ML estimates for real and hypothetical materials (not simulated directly):

With ML-HSE06 hybrid DFT, we obtain for BaPr₂ZnS₅ in I4/mcm an electronic contribution to the dielectric constant of 6.16.